Formula & Symmetry & Case & Functional & Remark & E$_{f}$(q = -1, E$_{F}$ = E$_{VBM}$) [eV] \\
\hline
cubic bismuth orthosilicate & I$\bar{4}$3d & $\mathrm{Mg_{Bi}}$ center, growth conditions giving the lowest defect formation energy & ML-r²SCAN with HSE06 band edges & further charges may be stable & 3.41 \\
Li3InV2O8 & P4332 & Cl on O's site, in the growth that favours it most & ML-r²SCAN with HSE06 band edges & further charges may be stable & 6.98 \\
sillenite TiBi$_{12}$O$_{20}$ & - & $\mathrm{V_{Ti}}$ center, growth conditions giving the lowest defect formation energy & ML-r²SCAN with HSE06 band edges & further charges may be stable & 4.92 \\
cubic ordered In$_{0.75}$Al$_{0.25}$Sb & P$\bar{4}$3m & $\mathrm{Mg_{In}}$ center, growth conditions giving the lowest defect formation energy & ML-r²SCAN+rVV10 with HSE06 band edges & further charges may be stable & 0.74 \\
LiSbF6 & R-3 & interstitial F, in the growth that favours it most & ML-r²SCAN with HSE06 band edges & further charges may be stable & 6.15 \\
cubic iridium oxide & Fm$\bar{3}$m & $\mathrm{H_{i}}$ center, growth conditions giving the lowest defect formation energy & ML-r²SCAN with HSE06 band edges & further charges may be stable & 4.13 \\
Cu2CdSiTe2S2 & Fmm2 & Li on Cd's site, in the growth that favours it most & ML-r²SCAN with HSE06 band edges & further charges may be stable & 0.46 \\
monoclinic Ba$_{2}$GeTe$_{2}$Se$_{2}$ & P2$_{1}$/m & $\mathrm{N_{Te}}$ center, growth conditions giving the lowest defect formation energy & ML-r²SCAN+rVV10 with HSE06 band edges & further charges may be stable & 4.11 \\
rhombohedral ordered In$_{0.5}$Ga$_{0.5}$P & R3m & $\mathrm{Mg_{Ga}}$ center, growth conditions giving the lowest defect formation energy & ML-r²SCAN with HSE06 band edges & further charges may be stable & 0.95 \\
monoclinic InAl$_{2}$Sb$_{3}$ (indium aluminum antimonide) & Cc & $\mathrm{H_{i}}$ center, growth conditions giving the lowest defect formation energy & ML-r²SCAN+rVV10 with HSE06 band edges & further charges may be stable & 2.38 \\
tetragonal LiCuO (lithium copper oxide) & I4/mmm & $\mathrm{Ni_{Cu}}$ center, growth conditions giving the lowest defect formation energy & ML-r²SCAN with HSE06 band edges & further charges may be stable & 3.35 \\
ScInS3 & Cmc21 & In vacancy, in the growth that favours it most & ML-r²SCAN+rVV10 with HSE06 band edges & further charges may be stable & 3.31 \\
trigonal Ga$_{3}$Ba$_{3}$PSi$_{2}$O$_{14}$ & P321 & $\mathrm{V_{Ba}}$ center, growth conditions giving the lowest defect formation energy & ML-r²SCAN with HSE06 band edges & further charges may be stable & 5.36 \\
monoclinic Ni$_{4}$V$_{2}$O$_{9}$ (nickel vanadium oxide) & P2$_{1}$ & $\mathrm{F_{O}}$ center, growth conditions giving the lowest defect formation energy & ML-r²SCAN with HSE06 band edges & further charges may be stable & 3.94 \\
trigonal SrCa$_{2}$N$_{2}$ (strontium calcium nitride) & P$\bar{3}$m1 & $\mathrm{N_{i}}$ center, growth conditions giving the lowest defect formation energy & ML-r²SCAN with HSE06 band edges & further charges may be stable & 3.65 \\
triclinic Sr$_{2}$BiV$_{3}$O$_{11}$ (strontium bismuth vanadium oxide) & P$\bar{1}$ & $\mathrm{C_{Bi}}$ center, growth conditions giving the lowest defect formation energy & ML-r²SCAN with HSE06 band edges & further charges may be stable & 5.88 \\
monoclinic InZnCu$_{2}$Te$_{3}$S & Cm & $\mathrm{N_{S}}$ center, growth conditions giving the lowest defect formation energy & ML-r²SCAN with HSE06 band edges & further charges may be stable & 2.68 \\
Bi12SnO20 & I23 & Pb on Bi's site, in the growth that favours it most & ML-r²SCAN with HSE06 band edges & further charges may be stable & 2.07 \\
MgSeO3 & Pnma & N on O's site, in the growth that favours it most & ML-r²SCAN with HSE06 band edges & further charges may be stable & 6.14 \\
LaPaO4 & P21/c & Co on Pa's site, in the growth that favours it most & ML-r²SCAN with HSE06 band edges & further charges may be stable & 4.22 \\
tetragonal BeSnAs$_{2}$ (beryllium tin arsenide) & P$\bar{4}$m2 & $\mathrm{O_{As}}$ center, growth conditions giving the lowest defect formation energy & ML-r²SCAN with HSE06 band edges & further charges may be stable & 3.80 \\
orthorhombic Cs$_{2}$Te$_{3}$ (cesium telluride) & Cmc2$_{1}$ & $\mathrm{H_{i}}$ center, growth conditions giving the lowest defect formation energy & ML-r²SCAN+rVV10 with HSE06 band edges & further charges may be stable & 2.38 \\
monoclinic Cu$_{4}$VO$_{4}$ (copper vanadium oxide) & P2$_{1}$/m & $\mathrm{K_{Cu}}$ center, growth conditions giving the lowest defect formation energy & ML-r²SCAN with HSE06 band edges & further charges may be stable & 3.51 \\
hexagonal ordered Ba$_{1.5}$Ca$_{1.5}$SbN & P6$_{3}$/mmc & $\mathrm{H_{i}}$ center, growth conditions giving the lowest defect formation energy & ML-r²SCAN+rVV10 with HSE06 band edges & further charges may be stable & 1.98 \\